# Predictions of a model fitted to DFT

* Hf4FeCoIr4C6 (P63/mmc): ML-DFT (r2SCAN) plasma frequency 2.52 eV
* ZnGa4S7 (C2): ML-DFT (r2SCAN) shear modulus 28.2 GPa
* Al3Sc(111) on C-ended MoC(0001) (tungsten carbide structure): ML-r²SCAN+rVV10 (remark: this method failed a lab check) work of separation 5.42 J/m²
* Ir (#225), isolated Co impurity: ML-DFT (r2SCAN) heat of solution from its element 0.12 eV
* GeBi2Se4 (Pnna), Ge and Bi on each other's sites, charge: 0: ML-r²SCAN+rVV10 energy to exchange two nearby atoms 0.68 eV
* GaMnO2 (R-3m): ML-hybrid DFT (HSE06) predicted band gap 0.00 eV
* Cr2N (I41/amd), (001) surface: ML-RPBE adsorption energy of Cl by RPBE -1.26 eV
* GdMgPO (#166): ML-hybrid DFT (HSE06) electronic permittivity 6.39
* I41md NbP(001) on I4/mmm Gd2BiO2(101): ML-r²SCAN+rVV10 (remark: this method failed a lab check) work of separation 2.23 J/m²
* non-crystalline Te$_{62}$In$_{27}$Sn$_{11}$: ML-r²SCAN+rVV10 (remark: a learned potential made the glass) density 5.81 g/cm³
* Na$_{4}$In$_{2}$N (#141), neutral $\mathrm{Va_{N}}$ center, in the nitrogen-rich limit: ML-DFT (r2SCAN) defect formation energy 1.11 eV
* Na$_{3}$SiC (#63), neutral $\mathrm{Va_{C}}$ center, in the carbon-rich limit: ML-DFT (r2SCAN) defect formation energy 1.08 eV